Properties predicted by machine learning for real and hypothetical materials.

ML-r²SCAN+rVV10 run on amorphous hafnium yttrium aluminum oxynitride (Y/(Hf+Y+Al) = 0.38, Al/(Hf+Y+Al) = 0.08, N/(N+O) = 0.26) (remark: a learned potential made the glass) finished: mean cationic coordination number ⟨CN⟩ = 5.9
ML-r²SCAN+rVV10 run on amorphous Si0.79Zn0.21O1.79 (remark: a learned potential made the glass) finished: mean cationic coordination number ⟨CN⟩ = 3.9
ML-r²SCAN+rVV10 run on amorphous phosphorus tantalum oxynitride (Ta/(P+Ta) = 0.5, N/(N+O) = 0.13) (remark: a learned potential made the glass) finished: mean cationic coordination number ⟨CN⟩ = 4.7
ML-r²SCAN+rVV10 run on amorphous In0.45Te0.3Ga0.14Zn0.11O1.59 (remark: a learned potential made the glass) finished: mean cationic coordination number ⟨CN⟩ = 4.9
ML-r²SCAN+rVV10 run on amorphous B0.65Ga0.21Ta0.14O1.64 (remark: a learned potential made the glass) finished: mean cationic coordination number ⟨CN⟩ = 3.7
ML-r²SCAN+rVV10 run on amorphous Si0.38B0.37Hf0.25O1.81 (remark: a learned potential made the glass) finished: mean cationic coordination number ⟨CN⟩ = 4.1
ML-r²SCAN+rVV10 run on amorphous Al0.56Si0.35P0.09O1.77 (remark: a learned potential made the glass) finished: mean cationic coordination number ⟨CN⟩ = 4.2
ML-r²SCAN+rVV10 run on amorphous Te0.52Nb0.42Ta0.06O2.24 (remark: a learned potential made the glass) finished: mean cationic coordination number ⟨CN⟩ = 4.8
ML-r²SCAN+rVV10 run on amorphous aluminum silicon oxynitride (Si/(Al+Si) = 0.29, N/(N+O) = 0.44) (remark: a learned potential made the glass) finished: mean cationic coordination number ⟨CN⟩ = 4.2
ML-r²SCAN+rVV10 run on amorphous Pb0.51Te0.49O1.49 (remark: a learned potential made the glass) finished: mean cationic coordination number ⟨CN⟩ = 4.5
ML-r²SCAN+rVV10 run on amorphous Al0.81Ta0.19O1.69 (remark: a learned potential made the glass) finished: mean cationic coordination number ⟨CN⟩ = 4.9
ML-r²SCAN+rVV10 run on amorphous Si0.51P0.26Al0.23O2.02 (remark: a learned potential made the glass) finished: mean cationic coordination number ⟨CN⟩ = 4.0